Estimates for ideal, clean interfaces

compound	method	remark	work of separation [J/m²]
Nb$_3$S$_4$(11$\bar{2}$0)/Co$_2$FeAl(111)	ML-r²SCAN+rVV10	-	2.2
YAg(100)/Y$_3$TaO$_7$(010)	ML-r²SCAN+rVV10	this method failed a lab check: work of separation	1.57
BaSiF$_6$(11$\bar{2}$0)/CaH$_2$(001)	ML-r²SCAN+rVV10	-	0.46
AgScSe$_2$(0001)/rhombohedral InSe(0001)	ML-r²SCAN+rVV10	-	0.56
DyH$_2$(110)/Al(100)	ML-r²SCAN+rVV10	-	1.29
Fe(110) on Al-ended Ti2AlN(0001) (211 MAX structure)	ML-r²SCAN+rVV10	this method has passed no lab check, and failed one on pairs that react	3.92
PbTi$_3$O$_7$(101)/PbSe(111)	ML-r²SCAN+rVV10	-	0.4
Na(110)/Fe$_3$Si(110)	ML-r²SCAN+rVV10	-	1.18